formula; functional; remark; formation energy per atom [eV/atom]
a-C:H (28 at.% H, density 2.788 g/cm³); ML-r2SCAN+rVV10; a learned potential made the glass; 0.39
amorphous Ge10As8Te82; ML-r2SCAN+rVV10; a learned potential made the glass; 0.11
a-Sn-In-Zn-Ga-O (cation ratio Sn:In:Zn:Ga = 45:21:20:14); ML-r2SCAN+rVV10; a learned potential made the glass; -1.76
a-Al19.4La16.7Hf9O19.7N35.1; ML-r2SCAN+rVV10; a learned potential made the glass; -2.21
a-Se-As-Ta-Sb (8 at.% As, 8 at.% Ta and 2 at.% Sb, balance Se); ML-r2SCAN+rVV10; a learned potential made the glass; -0.12
a-Al-Sr-P-Si-O (cation ratio Al:Sr:P:Si = 58:28:9:5); ML-r2SCAN+rVV10; a learned potential made the glass; -3.21
Fe-B-Co-Si metallic glass (22 at.% B, 13 at.% Co and 4 at.% Si, balance Fe); ML-r²SCAN; a learned potential made the glass; -0.02
a-(Bi0.51La0.49)2O3; ML-r2SCAN+rVV10; a learned potential made the glass; -2.47
a-Ge-As-Se-Te (26 at.% As, 22 at.% Se and 18 at.% Te, balance Ge); ML-r2SCAN+rVV10; a learned potential made the glass; 0.00
a-Te-Se-Si-Ge (19 at.% Se, 14 at.% Si and 7 at.% Ge, balance Te); ML-r2SCAN+rVV10; a learned potential made the glass; -0.05
Co-Zr-P-C metallic glass (21 at.% Zr, 8 at.% P and 6 at.% C, balance Co); ML-r²SCAN; a learned potential made the glass; -0.17
a-Si17.7B17.3Al7.2O28.9N28.9; ML-r2SCAN+rVV10; a learned potential made the glass; -1.86
a-La-P-Sn-O (cation ratio La:P:Sn = 69:29:2); ML-r2SCAN+rVV10; a learned potential made the glass; -3.42
amorphous Ge40Si18Te24Se18; ML-r2SCAN+rVV10; a learned potential made the glass; 0.01
a-Si-Zr-P (20 at.% Zr and 8 at.% P, balance Si); ML-r²SCAN; a learned potential made the glass; -0.08
Zr-Ta metallic glass (19 at.% Ta, balance Zr); ML-r²SCAN; a learned potential made the glass; 0.17
a-Ti-Zr-Nb-Hf-O (cation ratio Ti:Zr:Nb:Hf = 41:40:12:7); ML-r2SCAN+rVV10; a learned potential made the glass; -3.42
a-Si-Fe (45 at.% Fe, balance Si, density 2.558 g/cm³); ML-r2SCAN+rVV10; a learned potential made the glass; 0.13
a-W-Sc-Ti-O (cation ratio W:Sc:Ti = 47:38:15); ML-r2SCAN+rVV10; a learned potential made the glass; -2.87
a-B-N (28 at.% N, balance B, density 2.393 g/cm³); ML-r2SCAN+rVV10; a learned potential made the glass; -0.37
a-Te-As-Sb-Ge (30 at.% As, 8 at.% Sb and 4 at.% Ge, balance Te); ML-r2SCAN+rVV10; a learned potential made the glass; 0.09
a-Se-Ge-Sn (35 at.% Ge and 19 at.% Sn, balance Se); ML-r2SCAN+rVV10; a learned potential made the glass; -0.17
a-Sb-Si-Te (30 at.% Si and 22 at.% Te, balance Sb); ML-r2SCAN+rVV10; a learned potential made the glass; 0.12
a-Te-S-In (26 at.% S and 11 at.% In, balance Te); ML-r2SCAN+rVV10; a learned potential made the glass; -0.07